Machine-learning estimates, not calculations

α-Al2O3 (R-3c), La in place of one Al atom paired with interstitial Cr | ML-predicted HSE06 | binding energy when E_F lies at the conduction band's bottom: 0.64 eV
4H-SiC, Mg substituting for C paired with Cl at a site normally held by Si at nearest-neighbour distance | ML-HSE06 | binding energy for Cl_Si(+1) + Mg_C(0) → Cl_Si–Mg_C(+1): 4.11 eV
rutile GeO2 (P42/mnm), As on Ge's site next to Sn on Ge's site | ML-HSE06 | fixed-charge binding energy for As_Ge(-1) + Sn_Ge(0) → As_Ge–Sn_Ge(-1): 0.01 eV
polar orthorhombic HfO2 (Pca21), Si on the Hf sublattice as a nearest neighbour of the Sc_Hf substitutional defect | surrogate HSE06 | stabilization energy of the pair in Sc_Hf(-1) + Si_Hf(-2) → Sc_Hf–Si_Hf(-3): -0.11 eV
wurtzite GaN (P63mc), Cd on Ga's site next to interstitial N | ML-predicted HSE06 | binding energy (positive if they attract) (Cd_Ga(-1) + N_i(0) → Cd_Ga–N_i(-1)): 0.18 eV
monoclinic ZrO2 (P21/c), single Fe interstitial and Y occupying one Zr site side by side | ML-HSE06 | binding energy, neutral complex from neutral partners: 3.63 eV
romarchite (SnO), complex of arsenic replacing an oxygen atom and titanium in place of one tin atom | surrogate HSE06 | charge-neutral pair binding energy: 0.37 eV
diamond (C), complex of Al in place of one C atom and Sb replacing a C atom | ML-estimated HSE06 | binding energy (positive if they attract) (Al_C(+1) + Sb_C(+1) → Al_C–Sb_C(+2)): 1.94 eV